Rough figures, taken from calculations and perturbed at random

We ran approximate HSE06 on a nearest-neighbor pair of a Cu interstitial and Sc in place of one Hf atom in monoclinic HfO2 and found that its defect-pair binding energy for Sc_Hf(-1) + Cu_i(+2) → Sc_Hf–Cu_i(+1) is 0.79 eV.

We ran approximate HSE06 on the Ga_Al-H_i pair in θ-Al2O3 and found that its charge-conserving binding energy for Ga_Al(0) + H_i(-1) → Ga_Al–H_i(-1) is -0.08 eV.

We ran approximate HSE06 on B at a Si site next to a Li interstitial in diamond cubic Si and found that its binding energy of the pair in charge state 0 is 0.52 eV.

When the O_i defect as a nearest neighbour of substitutional Hf on the Y site in cubic Y2O3 (Ia-3) is calculated with approximate HSE06, the binding energy of the complex formed via Hf_Y(+1) + O_i(-2) → Hf_Y–O_i(-1) is 0.88 eV.